Estimates from a network trained on simulations for real and hypothetical materials (not first-principles results)

an ML model of a dielectric-dependent hybrid+SOC gives PbGeO3/PbSnO3 on NaTa0.75Nb0.25O3(001) (remark: this method failed a lab check) a VBM of PbGeO3 relative to PbSnO3 of 0.23 eV. an ML model of a dielectric-dependent hybrid+SOC predicts that the junction between LaInO3 and SrHfO3, strained to K0.5Na0.5TaO3 (001) (remark: this method failed a lab check) has a VBM of LaInO3 relative to SrHfO3 of 0.74 eV. an ML model of a dielectric-dependent hybrid+SOC gives NaSbO3/YLuO3 on Ba0.5Sr0.5TiO3(001) (remark: this method failed a lab check) a VBM of NaSbO3 relative to YLuO3 of -1.16 eV. an ML model of a dielectric-dependent hybrid+SOC gives the junction between β-AlGaO3 and β-AlGa0.75In0.25O3, strained to β-Ga2O3 (010) (remark: this method failed a lab check) a VBM of β-AlGaO3 relative to β-AlIn0.25Ga0.75O3 of 0.08 eV. an ML model of a dielectric-dependent hybrid+SOC predicts that the junction between Bi0.5La0.5InO3 and PbTi0.75Hf0.25O3, strained to PbHfO3 (001) (remark: this method failed a lab check) has a VBM of La0.5Bi0.5InO3 relative to PbHf0.25Ti0.75O3 of -0.27 eV. an ML model of a dielectric-dependent hybrid+SOC predicts that the junction between AgNbO3 and LaLu0.25Sc0.75O3, strained to KTaO3 (001) (remark: this method failed a lab check) has a VBM of AgNbO3 relative to LaSc0.75Lu0.25O3 of 0.47 eV. an ML model of a dielectric-dependent hybrid+SOC predicts that the junction between KNbO3 and Ba0.5Sr0.5Zr0.25Ti0.75O3, strained to BaTi0.5Ge0.5O3 (001) (remark: this method failed a lab check) has a VBM of KNbO3 relative to Ba0.5Sr0.5Zr0.25Ti0.75O3 of 0.00 eV. an ML model of a dielectric-dependent hybrid+SOC gives the junction between NaSbO3 and KNb0.5Ta0.5O3, strained to LaScO3 (001) (remark: this method failed a lab check) a VBM of NaSbO3 relative to KTa0.5Nb0.5O3 of -0.43 eV. an ML model of a dielectric-dependent hybrid+SOC predicts that the junction between Pb0.5Ba0.5HfO3 and Ca0.5Sr0.5HfO3, strained to Ba0.5Sr0.5Hf0.25Sn0.75O3 (001) (remark: this method failed a lab check) has a VBM of Ba0.5Pb0.5HfO3 relative to Sr0.5Ca0.5HfO3 of 0.87 eV. an ML model of a dielectric-dependent hybrid+SOC gives β-Al0.25In0.25Ga1.5O3/β-Al0.5Ga1.5O3 on β-AlGaO3(010) (remark: this method failed a lab check) a VBM of β-Al0.25In0.25Ga1.5O3 relative to β-Al0.5Ga1.5O3 of 0.00 eV. an ML model of a dielectric-dependent hybrid+SOC gives the junction between KNbO3 and PbTi0.5Sn0.5O3, strained to SrTiO3 (001) (remark: this method failed a lab check) a VBM of KNbO3 relative to PbSn0.5Ti0.5O3 of -0.90 eV. an ML model of a dielectric-dependent hybrid+SOC gives the junction between SrZrO3 and YLuO3, strained to Ba0.5Pb0.5SnO3 (001) (remark: this method failed a lab check) a VBM of SrZrO3 relative to YLuO3 of -0.93 eV. an ML model of a dielectric-dependent hybrid+SOC predicts that the junction between β-In0.5Al0.5GaO3 and β-Ga1.75Al0.25O3, strained to β-Al0.25Ga1.75O3 (−201) (remark: this method failed a lab check) has a VBM of β-Al0.5In0.5GaO3 relative to β-Al0.25Ga1.75O3 of 0.44 eV. an ML model of a dielectric-dependent hybrid+SOC predicts that BaTiO3/PbTiO3 on PbSn0.5Ti0.5O3(001) (remark: this method failed a lab check) has a VBM of BaTiO3 relative to PbTiO3 of -0.84 eV. an ML model of a dielectric-dependent hybrid+SOC predicts that the junction between Ca0.5Sr0.5HfO3 and PbTi0.75Zr0.25O3, strained to Ba0.5Sr0.5HfO3 (001) (remark: this method failed a lab check) has a VBM of Sr0.5Ca0.5HfO3 relative to PbZr0.25Ti0.75O3 of -1.40 eV. an ML model of a dielectric-dependent hybrid+SOC gives the junction between Ca0.5Sr0.5TiO3 and CaTiO3, strained to LaAlO3 (001) (remark: this method failed a lab check) a VBM of Sr0.5Ca0.5TiO3 relative to CaTiO3 of 0.13 eV. an ML model of a dielectric-dependent hybrid+SOC gives the junction between SrGeO3 and NaTaO3, strained to SrTiO3 (001) (remark: this method failed a lab check) a VBM of SrGeO3 relative to NaTaO3 of 0.50 eV. an ML model of a dielectric-dependent hybrid+SOC gives the junction between LaInO3 and La0.5Bi0.5Al0.25Sc0.75O3, strained to BaSnO3 (001) (remark: this method failed a lab check) a VBM of LaInO3 relative to La0.5Bi0.5Al0.25Sc0.75O3 of -0.47 eV. an ML model of a dielectric-dependent hybrid+SOC predicts that the junction between Sr0.5Ba0.5ZrO3 and KNb0.5Ta0.5O3, strained to SrZrO3 (001) (remark: this method failed a lab check) has a VBM of Ba0.5Sr0.5ZrO3 relative to KTa0.5Nb0.5O3 of -0.59 eV. an ML model of a dielectric-dependent hybrid+SOC predicts that the junction between KTaO3 and LaGa0.75Al0.25O3, strained to PrScO3 (001) (remark: this method failed a lab check) has a VBM of KTaO3 relative to LaAl0.25Ga0.75O3 of -0.10 eV. an ML model of a dielectric-dependent hybrid+SOC predicts that the junction between β-Ga1.5In0.5O3 and β-Ga1.5Al0.5O3, strained to β-Al1.5Ga0.5O3 (010) (remark: this method failed a lab check) has a VBM of β-In0.5Ga1.5O3 relative to β-Al0.5Ga1.5O3 of 0.07 eV. an ML model of a dielectric-dependent hybrid+SOC predicts that the junction between LaLuO3 and Ca0.5Ba0.5ZrO3, strained to Y0.5Bi0.5ScO3 (001) (remark: this method failed a lab check) has a VBM of LaLuO3 relative to Ba0.5Ca0.5ZrO3 of 0.96 eV. an ML model of a dielectric-dependent hybrid+SOC predicts that the junction between SrHfO3 and AgNbO3, strained to K0.5Ag0.5NbO3 (001) (remark: this method failed a lab check) has a VBM of SrHfO3 relative to AgNbO3 of -1.21 eV. an ML model of a dielectric-dependent hybrid+SOC predicts that the junction between β-Ga0.75Al1.25O3 and β-Ga1.25Al0.75O3, strained to β-AlIn0.25Ga0.75O3 (−201) (remark: this method failed a lab check) has a VBM of β-Al1.25Ga0.75O3 relative to β-Al0.75Ga1.25O3 of -0.17 eV.